# Learned estimates of DFT results for possibly hypothetical materials

When the (10-1) face of RuGe8Si7O28 (#1) is calculated with ML-r²SCAN, the surface energy per unit area is 0.8 J/m².